Estimates for ideal, clean interfaces

We ran surrogate r²SCAN+rVV10 on the Sr(001)–MoB2(01−12) (rhombohedral MoB2 structure) interface (remark: this method has passed no lab check, and failed one on pairs that react) and found that its work of interfacial separation per unit area is 2.05 J/m^2.
We ran surrogate r²SCAN+rVV10 on hexagonal Co(0001) grown on hexagonal Ru(10-11) and found that its interface separation energy is 5.04 J/m^2.
When β-MoTe2(001) grown on hexagonal Ti2GaC(10-10) is calculated with surrogate r²SCAN+rVV10, the interface separation energy is 0.85 J/m^2.
We ran surrogate r²SCAN+rVV10 on the Co(0001)–YTaO4(010) (M′-fergusonite structure) interface (remark: this method failed a lab check: a work of adhesion's change between two substrates) and found that its work of interfacial separation per unit area is 0.95 J/m^2.
We ran surrogate r²SCAN+rVV10 on monoclinic Ni3Sn4(100) grown on rhombohedral B6P(01-12) (remark: this method failed a lab check: work of separation) and found that its interface separation energy is 3.14 J/m^2.
We ran surrogate r²SCAN+rVV10 on I-42d AgAlSe2(110) on Fm-3m CaO(100) and found that its interface separation energy is 0.69 J/m^2.
We ran surrogate r²SCAN+rVV10 on I4/mcm V5Si3(101) on I4/mmm KAgO(110) (remark: this method failed a lab check: work of separation) and found that its interface separation energy is 1.3 J/m^2.
When cubic CoSi(100) grown on hexagonal Pm(0001) is calculated with surrogate r²SCAN+rVV10, the interface separation energy is 3.4 J/m^2.
We ran surrogate r²SCAN+rVV10 on CsCl-type NdHg(100) grown on trigonal CaI2(0001) (remark: this method failed a lab check: work of separation) and found that its interface separation energy is 0.37 J/m^2.
We ran surrogate r²SCAN+rVV10 on cubic Laves phase HfMo2(110) grown on hexagonal Ti2GaC(10-10) and found that its interface separation energy is 3.53 J/m^2.
When cubic PtAl(100) grown on orthorhombic ZrGe2(010) is calculated with surrogate r²SCAN+rVV10, the interface separation energy is 2.5 J/m^2.
When tetragonal Mo2B(101) grown on WC-type ZrTe(10-11) is calculated with surrogate r²SCAN+rVV10, the interface separation energy is 3.57 J/m^2.
We ran surrogate r²SCAN+rVV10 on hexagonal Hf3Al3C5(0001) grown on L12 NbIr3(100) and found that its interface separation energy is 4.93 J/m^2.
We ran surrogate r²SCAN+rVV10 on Pbcn BiVO4(010) on Pmc21 AlGaN2(100) [wurtzite (11-20)] and found that its interface separation energy is 2.22 J/m^2.
When Pm-3m NbIr3(110) on Im-3m W(110) is calculated with surrogate r²SCAN+rVV10, the interface separation energy is 5.95 J/m^2.
When tetragonal TiAl3(112) grown on fcc Pd(110) is calculated with surrogate r²SCAN+rVV10, the interface separation energy is 4.33 J/m^2.
We ran surrogate r²SCAN+rVV10 on I4/m Ti4O5(100) on C2/m Zn2V2O7(111) (remark: this method failed a lab check: work of separation) and found that its interface separation energy is 2.45 J/m^2.
When hexagonal WN(10-12) grown on rhombohedral RbHoS2(0001) is calculated with surrogate r²SCAN+rVV10 (remark: this method failed a lab check: work of separation), the interface separation energy is 0.43 J/m^2.
When cubic HfB12(110) grown on hexagonal FeSn(10-10) is calculated with surrogate r²SCAN+rVV10, the interface separation energy is 2.62 J/m^2.
We ran surrogate r²SCAN+rVV10 on tetragonal Pt3Ge(112) grown on hexagonal TiB2(0001) and found that its interface separation energy is 5.69 J/m^2.
When P4/nmm LaCuOSe(101) on Fddd RuGa2(111) is calculated with surrogate r²SCAN+rVV10, the interface separation energy is 1.13 J/m^2.
We ran surrogate r²SCAN+rVV10 on P-6m2 MoP(10-11) on P63/mmc Nb2GaC(0001) and found that its interface separation energy is 4.75 J/m^2.
When R-3m SrZrN2(10-14) on Fddd Ag2SO4(111) is calculated with surrogate r²SCAN+rVV10, the interface separation energy is 1.46 J/m^2.
We ran surrogate r²SCAN+rVV10 on fluorite-type NiSi2(111) grown on cubic BAs(111)B (remark: this method failed a lab check: work of separation) and found that its interface separation energy is 1.84 J/m^2.
When tetragonal Zr3Ge(100) grown on monoclinic Sr2Ru3O10(10-1) is calculated with surrogate r²SCAN+rVV10, the interface separation energy is 6.2 J/m^2.
We ran surrogate r²SCAN+rVV10 on the Rh(111)–Sn-terminated Ti2SnC(0001) (211 MAX structure) interface (remark: this method has passed no lab check, and failed one on pairs that react) and found that its work of interfacial separation per unit area is 3.75 J/m^2.
We ran surrogate r²SCAN+rVV10 on I41md NbP(001) on Pnma BaSi2O5(100) (remark: this method failed a lab check: work of separation) and found that its interface separation energy is 0.67 J/m^2.
We ran surrogate r²SCAN+rVV10 on hexagonal AlB2(0001) grown on hexagonal NiSb(10-10) and found that its interface separation energy is 1.24 J/m^2.
When oP10-CrB4(100) grown on hexagonal Hf(0001) is calculated with surrogate r²SCAN+rVV10, the interface separation energy is 5.94 J/m^2.
When hexagonal TiB2(0001) grown on CsCl-type TbZn(100) is calculated with surrogate r²SCAN+rVV10, the interface separation energy is 4.4 J/m^2.
We ran surrogate r²SCAN+rVV10 on rhombohedral Sb2Te3(0001) grown on cubic Cs2TeCl6(111) and found that its interface separation energy is 0.21 J/m^2.
We ran surrogate r²SCAN+rVV10 on hexagonal K3Bi(0001) grown on rhombohedral ZnTiO3(0001) and found that its interface separation energy is 0.93 J/m^2.